Predictions of a model fitted to DFT for materials that may not exist

monoclinic La3NZn [P2], neutral N vacancy (V(N)), under nitrogen-rich conditions / ML-r2SCAN / energy of formation: 3.57 eV